# Learned estimates of DFT results for known or invented materials (not simulated directly)

Fe4NbTi3 (space group P63/mmc, No. 194), (10-11) surface plane | ML-r²SCAN | WF 3.75 eV